# Surrogate-model predictions for materials that may not exist

When Y₆PdAs₂ [P6̄2m] is calculated with ML-r2SCAN, the reflectivity at 550 nm is 39.5 %.

We ran ML-r2SCAN on Ca2Pt4ZnGa3 [P-4m2] and found that its ε2^inter(0.75 eV) is 58.

When Y3Ru7P4 [P2/m] is calculated with ML-r2SCAN, the volume-normalized absorption cross section of a small nanosphere in water (400–700 nm) is 12.9 μm²/μm³.

We ran ML-r2SCAN on NiIr₄Ga₅ [P4/mmm] and found that its real relative permittivity (n² − k²) at 633 nm is -0.6.

When Pr₂O₂S [P3̄m1] is calculated with ML-r2SCAN, the intensity of the strongest IR band is 2066 km/mol.

We ran ML-r²SCAN+rVV10 on Fr₂NaBi₂Br₉ [P321] and found that its in-plane (ab) electron effective mass is 0.61 m₀.

When BaCu₂P₂ [I4/mmm] is calculated with ML-r2SCAN, the ε2^inter(1.5 eV) is 9.9.

When YGeBO₅ [P3₁] is calculated with ML-r2SCAN, the width of the largest phonon bandgap is 27 cm⁻¹.